Machine-learning estimates, not calculations

With ML-r2SCAN, we obtain for substitutional Cu on the Ca sublattice diffusing with a Ca vacancy in charge state -1 in CaF2 (fluorite-type) a kinetic barrier to long-range diffusion of 1.94 eV.

With ML-HSE06, we obtain for Fe on Al's site next to interstitial C in wurtzite AlN (space group P63mc) an equilibrium binding energy at the conduction band's bottom of -0.1 eV.

Calculations on Al on Si's site next to a vacancy of Si in alpha-quartz SiO2 with ML-HSE06 (remark: shallow levels aren't counted) yield a 0/-1 level relative to the VBM of 2.16 eV.

With estimated r2SCAN, we obtain for Cu_int, q = -1 in orthorhombic Si2N2O a long-range migration barrier of 0.42 eV.

Calculations on Ni(i)^+1 in 4H-SiC with ML-predicted r2SCAN yield a migration barrier of 1.65 eV.

With surrogate HSE06, we obtain for Hf migration by the interstitial mechanism in Sc2O3 (space group Ia-3) (bixbyite, charge +4) a migration barrier of 2.25 eV.

With ML-HSE06, we obtain for an interstitial Fe atom as a nearest neighbour of Be occupying one Al site in α-Al2O3 a binding energy (positive if they attract) (between neutral defects) of 4.89 eV.

With estimated HSE06, we obtain for a nearest-neighbor pair of a Se_N substitution and oxygen at a nitrogen site in hexagonal BN (remark: shallow levels aren't counted) a position of the +2/+1 level above the VBM of 3.44 eV.

With ML-predicted HSE06, we obtain for the Cr interstitial with F on the O sublattice as its nearest neighbour in m-HfO2 a binding energy of the 0 complex of 0.53 eV.

Calculations on an interstitial O atom as a nearest neighbour of Ca at a site normally held by In in bixbyite In2O3 with ML-predicted HSE06 yield a binding energy (positive if they attract) (Fermi level at the conduction band's bottom) of 0.19 eV.

With estimated HSE06, we obtain for one Re atom in place of a host Hf atom next to Mn at an interstitial site in HfZrO4 (space group Pc) (an ordered alloy) a charge-conserving binding energy for Re_Hf(+3) + Mn_i(+4) → Re_Hf–Mn_i(+7) of -1.2 eV.

Calculations on Pd migration by the interstitial mechanism in AlAs (space group F-43m) (zinc-blende, charge 0) with ML-estimated r2SCAN yield a diffusion barrier of 0.44 eV.

Calculations on interstitial vanadium diffusion in bulk 2H-Se2W (net charge 0) with surrogate DFT (r2SCAN) yield a migration barrier of 1.32 eV.

Calculations on Se hopping via vacancies in Ge (space group Fd-3m) (diamond-cubic, on Ge's site, paired with a vacancy of Ge, charge 0) with ML-r2SCAN yield a long-range migration barrier of 1.48 eV.

Calculations on an extra O atom between lattice sites and Mn at an interstitial site on neighbouring sites in 2H-MoS2 with estimated HSE06 yield a binding energy when E_F lies at the valence band's top of 0.22 eV.

Calculations on a single Sn atom replacing Zn adjacent to the F interstitial in sphalerite ZnTe with ML-predicted HSE06 yield a charge-neutral pair binding energy of 1.2 eV.